Estimates for ideal, clean interfaces

formula  theory  remark  result
FeAl6(001)/tetragonal ZrO2(101) stack  surrogate r2SCAN+rVV10  this method failed a lab check: work of separation  work of separation (WoS) 1.43 J/m2
Cmcm ScSi(010) on R-3m LaSb5O12(10-14)  surrogate r2SCAN+rVV10  this method failed a lab check: work of separation  work of separation (WoS) 2.2 J/m2
Pm-3m AuZn(111) on Fm-3m NdTe(100)  surrogate r2SCAN+rVV10  -  work of separation (WoS) 1.51 J/m2
Pm-3m HoHg(100) on Fm-3m PaN(111)  surrogate r2SCAN+rVV10  -  work of separation (WoS) 3.04 J/m2
MnAl(001)/Co2FeAl(110) stack  surrogate r2SCAN+rVV10  -  work of separation (WoS) 4.18 J/m2
ScAuSn(110)/YScO3(001) stack  surrogate r2SCAN+rVV10  -  work of separation (WoS) 1.66 J/m2
Cu(100)/RbPrSe2(10-11) stack  surrogate r2SCAN+rVV10  this method failed a lab check: work of separation  work of separation (WoS) 0.76 J/m2
CuSe2(010)/CaTi2O4(001) stack  surrogate r2SCAN+rVV10  -  work of separation (WoS) 1.54 J/m2
Ni3Sn4(001)/PbSe(100) stack  surrogate r2SCAN+rVV10  this method failed a lab check: work of separation  work of separation (WoS) 0.88 J/m2
Pm-3m TmAu(110) on P63/mmc Cr2AlC(10-10)  surrogate r2SCAN+rVV10  -  work of separation (WoS) 2.17 J/m2
hexagonal BN(0001)/ZnTe(110) stack  surrogate r2SCAN+rVV10  -  work of separation (WoS) 0.24 J/m2
Zn(0001)/Ta2Te3(20-1) stack  surrogate r2SCAN+rVV10  -  work of separation (WoS) 0.52 J/m2
Co2B(101)/Ba2NF(01-12) stack  surrogate r2SCAN+rVV10  this method failed a lab check: work of separation  work of separation (WoS) 0.8 J/m2
Ti2O3(01-12)/ZrSi(001) stack  surrogate r2SCAN+rVV10  -  work of separation (WoS) 2.25 J/m2
P-62m NaO(10-10) on P42/mnm NiF2(110)  surrogate r2SCAN+rVV10  -  work of separation (WoS) 1.03 J/m2
P63/mmc Ti(0001) on Pa-3 PtP2(100)  surrogate r2SCAN+rVV10  this method failed a lab check: work of separation  work of separation (WoS) 4.48 J/m2
MoC(10−10) with a Rh(111) overlayer  surrogate r2SCAN+rVV10  this method has passed no lab check, and failed one on pairs that react  interfacial cleavage energy 5.17 J/m2
P63/mmc Hf(10-10) on Fm-3m Au(100)  surrogate r2SCAN+rVV10  -  work of separation (WoS) 4.14 J/m2
W5Si3(101)/CdAs2(110) stack  surrogate r2SCAN+rVV10  this method failed a lab check: work of separation  work of separation (WoS) 1.77 J/m2
PaAs(100)/hexagonal Co(0001) stack  surrogate r2SCAN+rVV10  -  work of separation (WoS) 3.79 J/m2
hexagonal NbN(10-10)/Cu6Sn5(001) stack  surrogate r2SCAN+rVV10  -  work of separation (WoS) 1.49 J/m2
TiSi(210)/CdAs2O6(10-10) stack  surrogate r2SCAN+rVV10  this method failed a lab check: work of separation  work of separation (WoS) 3.19 J/m2
NbAs2(10-1)/Ti2O3(11-20) stack  surrogate r2SCAN+rVV10  -  work of separation (WoS) 1.18 J/m2
P21/m TaSe3(001) on Cmcm Al2TiO5(010)  surrogate r2SCAN+rVV10  this method failed a lab check: work of separation  work of separation (WoS) 0.58 J/m2
Ag(111)/BiOF(001) stack  surrogate r2SCAN+rVV10  this method failed a lab check: work of separation  work of separation (WoS) 0.59 J/m2
P-31c Ti3O(0001) on Fm-3m Ni(111)  surrogate r2SCAN+rVV10  -  work of separation (WoS) 5.63 J/m2
Pm(0001)/Y2C(0001) stack  surrogate r2SCAN+rVV10  -  work of separation (WoS) 2 J/m2
NiB(010)/HfSe3(001) stack  surrogate r2SCAN+rVV10  this method failed a lab check: work of separation  work of separation (WoS) 0.75 J/m2
Fd-3m YPt2(110) on Fd-3m Si(110)  surrogate r2SCAN+rVV10  this method failed a lab check: work of separation  work of separation (WoS) 3.44 J/m2
LaPt2(110)/ScGe2(010) stack  surrogate r2SCAN+rVV10  -  work of separation (WoS) 2.88 J/m2
HfC(100)/OsAl2(001) stack  surrogate r2SCAN+rVV10  this method failed a lab check: work of separation  work of separation (WoS) 4.27 J/m2
NbIr3(110)/Sb2Te3(0001) stack  surrogate r2SCAN+rVV10  this method failed a lab check: work of separation  work of separation (WoS) 2.53 J/m2